Estimates for ideal, clean interfaces

MnO2(110) with a RuO2(100) overlayer
functional: ML-estimated r2SCAN+rVV10
remark: this method failed a lab check: work of separation
work of separation: 1.5 J m-2

LaNbO4(110) with a WSe2(0001) overlayer
functional: ML-estimated r2SCAN+rVV10
work of separation: 0.4 J m-2

CrGeTe3(0001) with a ZrTe2(0001) overlayer
functional: ML-estimated r2SCAN+rVV10
remark: this method failed a lab check: work of separation
work of separation: 0.3 J m-2

F-43m GaSb(100) on Pnma YCuS2(100)
functional: ML-estimated r2SCAN+rVV10
work of separation: 0.5 J m-2

Pnma Cr3C(011) on Pna21 MgSiN2(010)
functional: ML-estimated r2SCAN+rVV10
remark: this method failed a lab check: work of separation
work of separation: 3 J m-2

TiRu(111) with a ScS(100) overlayer
functional: ML-estimated r2SCAN+rVV10
work of separation: 2.8 J m-2

ZrRu(111) with a fcc Co(100) overlayer
functional: ML-estimated r2SCAN+rVV10
work of separation: 4.1 J m-2

LaMg2(111) with a Nb3B4(001) overlayer
functional: ML-estimated r2SCAN+rVV10
work of separation: 2.8 J m-2

Fm-3m MgO(100) on Fm-3m NiO(100)
functional: ML-estimated r2SCAN+rVV10
work of separation: 2.7 J m-2

cubic GeTe(110) with a Mg2NF(001) overlayer
functional: ML-estimated r2SCAN+rVV10
work of separation: 0.5 J m-2

P63/mmc AgAlO2(10-10) on P63/mmc InGaO3(11-20)
functional: ML-estimated r2SCAN+rVV10
work of separation: 0.7 J m-2

CsBr(110) with a Pd16S7(110) overlayer
functional: ML-estimated r2SCAN+rVV10
remark: this method failed a lab check: work of separation
work of separation: 0.8 J m-2